the GaSb/AlAs₀.₄₃₇₅P₀.₅₆₂₅ heterojunction grown on GaP(110) was studied in ML-HSE06 with spin–orbit coupling (remark: this method failed a lab check), where its electron barrier from the first layer into the second equals 0.13 eV.

Within ML-HSE06 with spin–orbit coupling, AlP0.625Sb0.375/GaAs0.3125P0.6875 on AlAs0.5625P0.4375(001) (remark: this method failed a lab check) is found to have an electron barrier from the first layer into the second of 0.42 eV.

the Zn₀.₅Cd₀.₅Se/Al₀.₃₁₂₅Ga₀.₆₈₇₅As₀.₄₃₇₅Sb₀.₅₆₂₅ heterojunction grown on InP(001) was studied in ML-HSE06 with spin–orbit coupling (remark: this method failed a lab check), where its electron barrier from the first layer into the second equals 0.61 eV.

Within ML-HSE06 with spin–orbit coupling, AlP/In0.125Ga0.875P on GaAs(001) (remark: this method failed a lab check) is found to have an electron barrier from the first layer into the second of 0.45 eV.

Within ML-HSE06 with spin–orbit coupling, the GaAs₀.₆₈₇₅P₀.₂₅Sb₀.₀₆₂₅/AlAs₀.₃₇₅Sb₀.₆₂₅ heterojunction grown on In₀.₅₆₂₅Ga₀.₄₃₇₅As(001) (remark: this method failed a lab check) is found to have an electron barrier from the first layer into the second of 0.60 eV.

Within ML-HSE06 with spin–orbit coupling, In0.6875Ga0.3125As/Hg0.4375Zn0.25Cd0.125Mg0.1875Se on ZnTe(001) (remark: this method failed a lab check) is found to have an electron barrier from the first layer into the second of 0.09 eV.

the GaSb/In₀.₇₅Al₀.₂₅P heterojunction grown on GaAs(001) was studied in ML-HSE06 with spin–orbit coupling (remark: this method failed a lab check), where its electron barrier from the first layer into the second equals 0.04 eV.

Within ML-HSE06 with spin–orbit coupling, the InAs₀.₅₆₂₅P₀.₄₃₇₅/Si₀.₂₅Ge₀.₇₅ heterojunction grown on InP(001) (remark: this method failed a lab check) is found to have an electron barrier from the first layer into the second of 0.14 eV.

Within ML-HSE06 with spin–orbit coupling, the AlAs₀.₈₇₅P₀.₁₂₅/GaP₀.₆₈₇₅Sb₀.₃₁₂₅ heterojunction grown on GaAs(110) (remark: this method failed a lab check) is found to have an electron barrier from the first layer into the second of 0.28 eV.

Within ML-HSE06 with spin–orbit coupling, the InAs₀.₈₁₂₅P₀.₁₈₇₅/Cd₀.₃₇₅Mg₀.₆₂₅Te heterojunction grown on GaSb(110) (remark: this method failed a lab check) is found to have an electron barrier from the first layer into the second of 1.52 eV.

GaP/ZnSe on In0.5Ga0.5P(001) was studied in ML-HSE06 with spin–orbit coupling (remark: this method failed a lab check), where its electron barrier from the first layer into the second equals 0.07 eV.

Within ML-HSE06 with spin–orbit coupling, the ZnSe₀.₈₇₅Te₀.₁₂₅/Al₀.₆₂₅Ga₀.₃₇₅As heterojunction grown on Ge(110) (remark: this method failed a lab check) is found to have an electron barrier from the first layer into the second of 0.29 eV.

Within ML-HSE06 with spin–orbit coupling, the AlAs₀.₅₆₂₅P₀.₄₃₇₅/MgSe₀.₆₂₅Te₀.₃₇₅ heterojunction grown on InP(001) (remark: this method failed a lab check) is found to have an electron barrier from the first layer into the second of 0.62 eV.

Within ML-HSE06 with spin–orbit coupling, the AlAs₀.₉₃₇₅P₀.₀₆₂₅/CdS heterojunction grown on GaAs(001) (remark: this method failed a lab check) is found to have an electron barrier from the first layer into the second of -0.89 eV.

the Al₀.₁₂₅Ga₀.₈₇₅P/AlP heterojunction grown on GaAs(110) was studied in ML-HSE06 with spin–orbit coupling (remark: this method failed a lab check), where its electron barrier from the first layer into the second equals -0.31 eV.

the AlAs₀.₅₆₂₅P₀.₄₃₇₅/Zn₀.₅₆₂₅Cd₀.₄₃₇₅S₀.₈₁₂₅Te₀.₁₈₇₅ heterojunction grown on GaAs(001) was studied in ML-HSE06 with spin–orbit coupling (remark: this method failed a lab check), where its electron barrier from the first layer into the second equals -0.27 eV.

Within ML-HSE06 with spin–orbit coupling, the Si₀.₉₃₇₅Sn₀.₀₆₂₅/Al₀.₅Ga₀.₅As₀.₁₂₅Sb₀.₈₇₅ heterojunction grown on Ge(001) (remark: this method failed a lab check) is found to have an electron barrier from the first layer into the second of 0.56 eV.

Within ML-HSE06 with spin–orbit coupling, the GaSb/InSb heterojunction grown on InP(001) (remark: this method failed a lab check) is found to have an electron barrier from the first layer into the second of -0.48 eV.

Within ML-HSE06 with spin–orbit coupling, Al0.5625Ga0.4375Sb/In0.4375Al0.5625As0.625P0.375 on InAs0.25P0.75(001) (remark: this method failed a lab check) is found to have an electron barrier from the first layer into the second of -0.26 eV.

the GaAs/Al₀.₆₂₅Ga₀.₃₇₅P heterojunction grown on In₀.₂₅Al₀.₇₅As(001) was studied in ML-HSE06 with spin–orbit coupling (remark: this method failed a lab check), where its electron barrier from the first layer into the second equals -0.02 eV.

Within ML-HSE06 with spin–orbit coupling, In0.6875Ga0.3125As/In0.25Al0.75As on In0.375Al0.625As(001) (remark: this method failed a lab check) is found to have an electron barrier from the first layer into the second of 0.93 eV.

Within ML-HSE06 with spin–orbit coupling, the In₀.₃₁₂₅Al₀.₆₈₇₅P/Cd₀.₁₂₅Mg₀.₈₇₅S₀.₉₃₇₅Se₀.₀₆₂₅ heterojunction grown on InP(001) (remark: this method failed a lab check) is found to have an electron barrier from the first layer into the second of 0.38 eV.

Within ML-HSE06 with spin–orbit coupling, the GaAs₀.₁₂₅Sb₀.₈₇₅/In₀.₉₃₇₅Ga₀.₀₆₂₅As₀.₈₇₅P₀.₁₂₅ heterojunction grown on AlAs(001) (remark: this method failed a lab check) is found to have an electron barrier from the first layer into the second of -0.71 eV.

Si0.65625Ge0.21875Sn0.125/AlAs0.75Sb0.25 on Si0.6875Ge0.3125(001) was studied in ML-HSE06 with spin–orbit coupling (remark: this method failed a lab check), where its electron barrier from the first layer into the second equals 0.05 eV.